Properties predicted by machine learning for real and hypothetical materials (not first-principles results).

Compound	Space group	Functional	Result
Hf4AlBPd2N10	Cmc21	ML-r²SCAN, quasi-harmonic to first order	r2SCAN-calculated average linear thermal expansivity at room temperature 6.0 ppm/°C
CoInO<sub>3</sub>	P4/ncc	ML-r²SCAN+rVV10, quasi-harmonic to first order	r2SCAN-calculated average linear thermal expansivity at room temperature 6.5 ppm/°C
Ir<sub>2</sub>S<sub>7</sub>Y<sub>2</sub>	Fd-3m	ML-r²SCAN	average linear thermal expansion coefficient at room temperature 8.3 ppm/°C
BaHgO<sub>2</sub>	R-3m	ML-r²SCAN, quasi-harmonic to first order	r2SCAN-calculated average linear thermal expansivity at room temperature 8.2 ppm/°C
Al3V9CrPd6Au2	P63mc	ML-r²SCAN	average linear thermal expansion coefficient at room temperature 11.0 ppm/°C
AgGaP<sub>2</sub>S<sub>6</sub>	Pc	ML-r²SCAN	average linear thermal expansion coefficient at room temperature 14.9 ppm/°C
Al<sub>2</sub>Au<sub>2</sub>BaCaSi<sub>4</sub>	P2/m	ML-r²SCAN, quasi-harmonic to first order	r2SCAN-calculated average linear thermal expansivity at room temperature 11.7 ppm/°C
Be<sub>3</sub>HfSi<sub>3</sub>Zn<sub>9</sub>	P2	ML-r²SCAN	average linear thermal expansion coefficient at room temperature 16.3 ppm/°C
Te2B	Pnnm	ML-r²SCAN, quasi-harmonic to first order	r2SCAN-calculated average linear thermal expansivity at room temperature 15.4 ppm/°C
Al<sub>3</sub>CuHfTa	R3m	ML-r²SCAN	average linear thermal expansion coefficient at room temperature 8.3 ppm/°C
Co<sub>5</sub>MgP	P-6	ML-r²SCAN	average linear thermal expansion coefficient at room temperature 13.3 ppm/°C
Ag<sub>2</sub>BiHS<sub>5</sub>Sc<sub>2</sub>	P2<sub>1</sub>	ML-r²SCAN	average linear thermal expansion coefficient at room temperature 13.9 ppm/°C